Estimates, from a fitted model

Columns: ML-estimated effective mass [m₀]; ML-estimated Debye temperature θ_D [K]
GaI (gallium monoiodide) is 0.256 155
HBr₃ is 1.27 121
CsAg6Sb3Te8 is 0.385 122
InTeF is 0.380 174
YbBr4 is 12.9 118